Machine-learning estimates, not calculations

formula  functional  remark  work of separation [J m⁻²]
Co2AlSi2(11-20) [P-3m1] on PtSn2(110) [Fm-3m]  estimated r2SCAN+rVV10  -  2.18
Pm-3m PrMg(100) on P63/mmc Ta2AlC(0001)  estimated r2SCAN+rVV10  -  3.01
Pt(111) [Fm-3m] on FePt(100) [P4/mmm]  estimated r2SCAN+rVV10  -  4.54
Au(111) [Fm-3m] on HfSiS(001) [P4/nmm]  estimated r2SCAN+rVV10  -  0.77
Ni3Se2(10-11) [R32] on LuMg(100) [Pm-3m]  estimated r2SCAN+rVV10  -  2.89
Fm-3m Ac(100) on Pm-3m NdCd(110)  estimated r2SCAN+rVV10  -  1.65
FeNi3(100) [Pm-3m] on Ge(100) [Fd-3m]  estimated r2SCAN+rVV10  this method failed a lab check: work of separation  3.02
PdCoO2(01-12) [R-3m] on Ho(0001) [P6_3/mmc]  estimated r2SCAN+rVV10  -  4.28
Pm-3m AuZn(110) on P21/m HfSe3(10-1)  estimated r2SCAN+rVV10  this method failed a lab check: work of separation  0.94
Fd-3m NdPt2(111) on I4/mcm W5Si3(101)  estimated r2SCAN+rVV10  -  3.91
P-62m Pt2Ge(10-11) on Fm-3m PtSn2(110)  estimated r2SCAN+rVV10  -  2.29
TaN(100) [Fm-3m] on PrMg2(100) [Fd-3m]  estimated r2SCAN+rVV10  -  2.12
C2/m Sr2Ru3O10(10-1) on Fm-3m Pt(110)  estimated r2SCAN+rVV10  -  2.44
InGaSb2(001) [P-4m2] [zincblende (100)] on GaSb(110) [F-43m]  estimated r2SCAN+rVV10  -  0.71
BAs(110) [F-43m] on LiZnN(110) [F-43m]  estimated r2SCAN+rVV10  -  2.64
Zr(0001) deposited on HfO2(101) (tetragonal zirconia type)  estimated r2SCAN+rVV10  this method failed a lab check: a work of adhesion's change between two substrates  2.13